Machine-learning estimates, not calculations

NiAl (110) grown on Ti2GaN (10-11) / ML-predicted r²SCAN+rVV10 / work of separation 2.5 J/m²
TaRuSb (110) grown on MgSc2S4 (110) / ML-predicted r²SCAN+rVV10 / work of separation 1.6 J/m²
Pm-3m PdCu3(100) on P4/mmm PdHg(110) / ML-predicted r²SCAN+rVV10 / work of separation 2.7 J/m²
Co2FeAl (100) grown on HoTl (100) / ML-predicted r²SCAN+rVV10 / work of separation 3.7 J/m²
Ti3InN (111) grown on TaO2 (100) / ML-predicted r²SCAN+rVV10 / work of separation 3.3 J/m²
HgCdTe2 (001) [zincblende (100)] grown on NaF (100) / ML-predicted r²SCAN+rVV10 / work of separation 0.3 J/m²
RbLaS2 (0001) grown on Cs2PbCl6 (111) / ML-predicted r²SCAN+rVV10 / work of separation 0.4 J/m²
TiAl (110) grown on Mg2Sn (110) / ML-predicted r²SCAN+rVV10 (remark: this method failed a lab check: work of separation) / work of separation 1.6 J/m²